orthorhombic MnFePbO4 (110) [Imma, orthorhombic] by an ML model of the study of adsorption in HSE06+D4 (starting from r2SCAN's structures) => adsorption energy of OH by HSE06+D4 0.55 eV
Li6Pd5 [Immm], (011) surface by an ML model of the study of adsorption in HSE06 (starting from r2SCAN's structures) => adsorption energy of O by HSE06 -0.40 eV
YMg4Rh2 [P42/mnm], (101) surface by ML-RPBE => adsorption energy of CH3 by RPBE 0.53 eV
monoclinic Nd2ZnC2 (101) [C2/c, monoclinic] by ML-RPBE => adsorption energy of COOH by RPBE -1.49 eV
Li2CaCu6Si2C24 [R-3m], (0001) surface by ML-BEEF-vdW, on RPBE's structures => adsorption energy of O by BEEF-vdW 1.02 eV
cubic GdIn (111) [Pm-3m, cubic] by ML-r²SCAN => adsorption energy of H by r2SCAN -0.65 eV
orthorhombic Mg5NiAg6 (123) [Immm, orthorhombic] by ML-RPBE => adsorption energy of N by RPBE 0.47 eV
orthorhombic ZrRhZn2 (101) [Pmmn, orthorhombic] by an ML model of the study of adsorption in HSE06+D4 (starting from r2SCAN's structures) => adsorption energy of N by HSE06+D4 -1.46 eV
monoclinic Zr3HfC4 (131) [C2/m, monoclinic] by an ML model of the study of adsorption in HSE06 (starting from r2SCAN's structures) => adsorption energy of H by HSE06 -0.73 eV
cubic NaBe3Cl7 (100) [Fm-3m, cubic] by an ML model of the study of adsorption in HSE06+D4 (starting from r2SCAN's structures) => adsorption energy of F by HSE06+D4 1.45 eV
SbTe [P-3m1], (0001) surface by an ML model of the study of adsorption in HSE06 (starting from r2SCAN's structures) => adsorption energy of H by HSE06 1.12 eV
hexagonal Y3Pt8Al19 (20-21) [P63/mmc, hexagonal] by an ML model of the study of adsorption in HSE06+D4 (starting from r2SCAN's structures) => adsorption energy of CO by HSE06+D4 -1.42 eV
rhombohedral KZrTiTaC2S2 (0001) [R-3m, rhombohedral] by an ML model of the study of adsorption in HSE06+D4 (starting from r2SCAN's structures) => adsorption energy of H by HSE06+D4 0.33 eV
orthorhombic Mg2CuSi (100) [Amm2, orthorhombic] by an ML model of the study of adsorption in HSE06+D4 (starting from r2SCAN's structures) => adsorption energy of F by HSE06+D4 -2.26 eV
Ag3SbSe4 [I-42m], (102) surface by ML-r²SCAN => adsorption energy of H by r2SCAN -0.03 eV
monoclinic Pt11In5 (11-1) [P2/m, monoclinic] by ML-r²SCAN => adsorption energy of N by r2SCAN 0.58 eV
tetragonal MgSiAs2 (110) [I-42d, tetragonal] by an ML model of the study of adsorption in HSE06 (starting from r2SCAN's structures) => adsorption energy of H by HSE06 0.07 eV
TbCo3B2 [P6/mmm], (10-11) surface by an ML model of the study of adsorption in HSE06 (starting from r2SCAN's structures) => adsorption energy of O by HSE06 -1.77 eV
ScZr2Te2 [I4/mmm], (116) surface by ML-r²SCAN => adsorption energy of O by r2SCAN -2.95 eV
Y4Au3Ge [Pmm2], (012) surface by an ML model of the study of adsorption in HSE06 (starting from r2SCAN's structures) => adsorption energy of H by HSE06 -0.75 eV
Al3V9Ga5Pd [Cmmm], (110) surface by ML-r²SCAN => adsorption energy of F by r2SCAN -1.74 eV
monoclinic Fe3Pt7 (010) [C2/m, monoclinic] by ML-RPBE => adsorption energy of H by RPBE -0.39 eV
orthorhombic HfB (310) [Cmcm, orthorhombic] by an ML model of the study of adsorption in HSE06+D4 (starting from r2SCAN+rVV10's structures) => adsorption energy of O by HSE06+D4 -3.01 eV
monoclinic Zr3Al7 (001) [C2/m, monoclinic] by ML-r²SCAN => adsorption energy of S by r2SCAN -2.00 eV
BaPt2Al3 [Cmcm], (131) surface by an ML model of the study of adsorption in HSE06+D4 (starting from r2SCAN's structures) => adsorption energy of H2O by HSE06+D4 -0.90 eV
orthorhombic Y2NpO6 (120) [P212121, orthorhombic] by ML-RPBE => adsorption energy of O by RPBE 2.35 eV
face-centered cubic Zr (110) by an ML model of the study of adsorption in HSE06 (starting from r2SCAN's structures) => adsorption energy of Cl by HSE06 -2.85 eV
cubic CaLa3N4 (111) [Pm-3m, cubic] by an ML model of the study of adsorption in HSE06 (starting from r2SCAN's structures) => adsorption energy of H by HSE06 -1.72 eV
AgCuRhSiS4 [Pc], (010) surface by ML-r²SCAN => adsorption energy of H2O by r2SCAN -0.78 eV
rhombohedral Hf3Zr5N8 (01-12) [R-3m, rhombohedral] by ML-RPBE => adsorption energy of H by RPBE -0.38 eV
hexagonal Y6CuAg2 (10-10) [P-62m, hexagonal] by ML-r²SCAN => adsorption energy of OH by r2SCAN -2.96 eV
cubic RuSi (111) [P213, cubic] by ML-RPBE => adsorption energy of S by RPBE -1.35 eV